| formula | space group | theory | remark | result |
|---|---|---|---|---|
| non-crystalline Ta–Ti–Si–Nb–O (10.9 at.% Ta, 9.6 at.% Ti, 7.4 at.% Si, 3.1 at.% Nb and 69 at.% O) | - | ML-r2SCAN with HSE06's shift | a learned potential made the glass; this method failed a lab check | estimated Tauc bandgap Eg 4.39 eV |
| BaGe8Mn12Sr3 | C2/m | ML-DFT-r2SCAN | - | bulk modulus K 55 GPa |